| compound | space group | functional | remark | result |
|---|---|---|---|---|
| amorphous As38Si34Se28 | - | ML-r2SCAN+D3 | a learned potential made the glass | form. energy -0.13 eV per atom |
| Pu2Tl3FeAg2Cl14 | Cc | ML-r2SCAN+U | - | electron band mass 26.0 mₑ |